Calculated results with some random noise added

formula  space group  case  functional  remark  result
diamond (carbon)  -  Ge–vacancy pair (GeC–VC)  approximate HSE  -  association energy for (Ge(C)-v(C))⁰ from Ge(C)⁰ + v(C)⁰ (positive = bound) 5.69 eV
4H-SiC  P63mc  O on C's site next to a vacancy of Si  approximate HSE  -  (-1/-2) level relative to the valence band maximum 2.64 eV
c-boron arsenide  -  Si-Si pair (SiAs–SiAs)  approximate HSE  -  association energy for (Si(As)-Si(As))⁻¹ from Si(As)⁻¹ + Si(As)⁻¹ + h⁺ (positive = bound) 0.19 eV
ZnTe  F-43m  vacancy of Te next to a vacancy of Te  approximate HSE  v_Te–v_Te can rearrange into a lower defect; v_Te can rearrange into a lower defect  association energy for (v(Te)-v(Te))⁺² from v(Te)⁰ + v(Te)⁺² (positive = bound) 0.37 eV
2H-molybdenum disulfide  P63/mmc, #194  Ti-vacancy pair (TiMo–VS)  approximate HSE  -  association energy for Fermi level in the middle of the gap (positive = bound) 0.45 eV
h-BN  P63/mmc  Mg on B's site  approximate HSE  -  (0/-1) level relative to the valence band maximum 2.08 eV
monoclinic HfO2  P21/c  vacancy of Hf next to interstitial Li  approximate HSE  the host may rearrange around v_Hf–Li_i(+1)  (+1/-1) level relative to the valence band maximum 1.69 eV
2H-WSe2  P63/mmc  O on Se's site next to interstitial H  approximate HSE  -  association energy for (O(Se)-H(i))⁰ from O(Se)⁰ + H(i)⁰ (positive = bound) 0.14 eV
A-type lanthanum oxide  -  F-Ge pair (FO–GeLa)  approximate HSE  -  (+2/0) level relative to the valence band maximum 3.6 eV
monoclinic ZrO2  P21/c  N on O's site next to interstitial F  approximate HSE  N_O–F_i(0) can rearrange into a lower defect; N_O–F_i can rearrange into a lower defect; F_i can rearrange into a lower defect  association energy for (N(O)-F(i))⁰ from N(O)⁺¹ + F(i)⁻¹ (positive = bound) 1.16 eV
CaF2  Fm-3m  interstitial F next to interstitial F  approximate HSE  -  (0/-1) level's depth below the conduction band minimum 7.44 eV
beta-silicon nitride  P63/m, #176  O-vacancy pair (ON–VSi)  approximate HSE  the host may rearrange around O_N–v_Si(0); O_N–v_Si can rearrange into a lower defect; v_Si can rearrange into a lower defect  association energy for (O(N)-v(Si))⁰ from O(N)⁺¹ + v(Si)⁻¹ (positive = bound) 2.86 eV
InGaZnO4 (IGZO)  P2/m, #10  Li-Mg pair (LiZn–MgZn), ordered alloy  approximate HSE  -  association energy for neutral pair from neutral constituents (positive = bound) -0.26 eV
quartz (silica)  P3221, #154  C-Ga pair (CO–GaSi)  approximate HSE  C_O–Ga_Si can rearrange into a lower defect  association energy for (C(O)-Ga(Si))⁰ from C(O)⁺¹ + Ga(Si)⁻¹ (positive = bound) 2.61 eV
zinc-blende gallium phosphide  F-43m, #216  S-vacancy pair (SP–VGa)  approximate HSE  at or just beyond a band edge in HSE06  (+1/0) level relative to the valence band maximum 0.16 eV
InP  F-43m  B migration by the interstitial mechanism, zinc-blende, charge +1  approximate r²SCAN  -  migration barrier for 3D percolation 1.28 eV
wurtzite gallium nitride  -  F-F pair (F(i)–F(i))  approximate HSE  F_i can rearrange into a lower defect  association energy for Fermi level at the conduction band minimum (positive = bound) -0.38 eV
zinc-blende gallium arsenide  -  Be-vacancy pair (BeGa–VGa)  approximate HSE  Be_Ga–v_Ga can rearrange into a lower defect  (-2/-3) level's depth below the conduction band minimum 0.94 eV
α-alumina  -  Hf-Zr pair (HfAl–ZrAl)  approximate HSE  -  association energy for (Hf(Al)-Zr(Al))⁻¹ from Hf(Al)⁰ + Zr(Al)⁻¹ (positive = bound) 1.91 eV
cubic scandium oxide  Ia-3, #206  Zr-for-Sc substitution (ZrSc)  approximate HSE  -  (+1/-1) level relative to the valence band maximum 5.11 eV
beta-gallium oxide  -  Al-N pair (AlGa–NO)  approximate HSE  -  association energy for (Al(Ga)-N(O))⁻¹ from Al(Ga)⁰ + N(O)⁻¹ (positive = bound) 0.05 eV
c-silicon  -  Zn-C pair (Zn(Si)–C(i))  approximate HSE  Zn_Si–C_i can rearrange into a lower defect  (-1/-2) level relative to the valence band maximum 1.38 eV
rhombohedral yttrium oxyfluoride  -  Ti interstitial migration, q = +4  approximate r²SCAN  r2SCAN's barrier changed by +0.55 eV from the smaller supercell to the larger, so it may not be converged in the cell's size; In r2SCAN a form with the displaced host atom further from the guest, or the host further rearranged, lies up to 0.8 eV below the lowest compact form; In r2SCAN the search met a form with two or more host atoms on other elements' sites, 3.5 eV under the path's top; The r2SCAN search in 96 sites also met a path whose top is at only about 2.0 eV  migration energy for two-dimensional diffusion in the (0 0 1) plane 2.49 eV
zinc-blende SiGe  F-43m, #216  Sn-vacancy pair (SnGe–VSi), ordered alloy  approximate HSE  -  (-1/-2) level relative to the valence band maximum 1 eV